Surrogate-model predictions

## 4H-SiC, complex of a missing C atom and a substitutional Pd impurity at the Si site
ML-HSE06 results
remark: shallow levels aren't counted
ε(+1/0) − Ev: 1.16 eV

## C (space group Fd-3m), migration of the Ag interstitial, diamond-cubic, q = +1
ML-HSE06 results
migration barrier: 2.38 eV

## monoclinic HfO2 (space group P21/c), Sr on Hf's site next to interstitial Co
estimated HSE06 results
binding energy Eb (Sr_Hf′′ + Co_i× ⇌ (Sr_Hf–Co_i)′′, energy released on pairing): 0.41 eV

## hexagonal La2O3 (space group P-3m1), Be on La's site next to Mg on La's site
ML-HSE06 results
binding energy Eb (Be_La′′′ + Mg_La′ ⇌ (Be_La–Mg_La)′′′′, energy released on pairing): -0.03 eV

## CdTe (space group F-43m), migration of the Nb interstitial, zinc-blende, q = +1
ML-estimated r2SCAN results
migration barrier: 0.71 eV

## wurtzite ZnO (space group P63mc), Ba on Zn's site next to Ga on Zn's site
ML-estimated HSE06 results
binding energy Eb (Ba_Zn× + Ga_Zn• ⇌ (Ba_Zn–Ga_Zn)•, energy released on pairing): 0.09 eV

## SnO (space group P4/nmm), migration of the W interstitial, tetragonal, q = +6
ML-estimated r2SCAN results
migration barrier: 1.59 eV

## MgO (space group Fm-3m), Sc on Mg's site next to Se on O's site
surrogate HSE06 results
binding energy Eb (Fermi energy at mid-gap, energy released on pairing): 0.06 eV

## alpha-Al2O3 (space group R-3c), Cu on Al's site next to N on O's site
ML-HSE06 results
remark: shallow levels aren't counted
Ec − ε(+4/+3): 7.93 eV

## rhombohedral LaAlO3 (space group R-3c), complex of a substitutional K impurity at the Al site and a substitutional Ga impurity at the Al site
estimated HSE06 results
remark: shallow levels aren't counted
ε(+2/+1) − Ev: 0.44 eV

## β-Ga2O3 (space group C2/m), I on O's site next to interstitial F
ML-predicted HSE06 results
remark: shallow levels aren't counted
ε(+3/+2) − Ev: 0.3 eV

## α-quartz SiO2 (space group P3221), Mg on Si's site next to interstitial vanadium (V, which isn't a vacancy)
surrogate HSE06 results
binding energy Eb (Fermi energy at mid-gap, energy released on pairing): 3.14 eV